## AgNbS3 (space group P-1)
ML-r2SCAN+rVV10 results
electron effective mass: 0.8 electron masses

## Ca3Cu3Ni3As4P2 (space group I-4m2)
ML-r²SCAN results
estimated band gap: 0.0 eV

## bilayer VFe2Te2
ML-r2SCAN+rVV10 results
remark: this method failed a lab check
work of separation: 0.37 J/m²

## aluminum nitride (AlN) (space group F-43m), Se-for-N substitution, at the chemical potential limit most favorable to the defect
ML-r2SCAN with HSE06 band edges results
remark: further charges may be stable
formation energy with Fermi level in mid gap: 1.7 eV

## amorphous HfSiTiOx (Hf:Si:Ti = 61:28:11)
ML-r²SCAN results
remark: a learned potential made the glass
static dielectric constant: 14

## In3YTa12O36 (space group Cm), (0 1 0) surface plane
ML-r²SCAN results
ionization energy: 7.2 eV

## stannite silver zinc tin sulfide, Tb-for-Ag substitution
ML-HSE06 results
remark: further charges may be stable; 4f levels left out
transition level above valence band (+1/0): 1.2 eV

## MgZn2BeS4 (space group I-42m)
ML-r²SCAN results
electronic permittivity by r2SCAN: 4.9

## amorphous Ti-Ge-O-N (cation ratio Ti:Ge = 83:17, N/(N+O) = 0.36)
ML-r2SCAN+rVV10 results
remark: a learned potential made the glass
Young's modulus: 144 GPa

## NbIr/GaN(000-1) metal-semiconductor junction
ML-r2SCAN with HSE06 band edges results
remark: this method failed a lab check
electron barrier: 0.6 eV

## Mo(110) bonded to rhombohedral oxyfluoride-type YOF(0001)
ML-r2SCAN+rVV10 with HSE06 band edges results
electron barrier: 2.6 eV

## Nb2Fe3Ru (space group P3m1)
ML-r²SCAN results
phonon-limited resistivity at 300 K: 129 μΩ cm

## Cu5Bi2As3F25 (space group C2/c)
ML-HSE06 results
electronic permittivity: 2.6

## largely disordered Sr3Zn on amorphous Al2O3 with 4.5 O/nm² between them
ML-r²SCAN results
remark: a learned potential made the glass; this method failed a lab check
effective work function: 3.1 eV

## CrNi8Ir3Ru6 (space group C2/m)
ML-r²SCAN results
plasma frequency: 3.7 eV

## monolayer WSi2N4 on Os(10-10)
ML-r2SCAN+rVV10 results
unrelaxed work of separation: 0.5 J/m²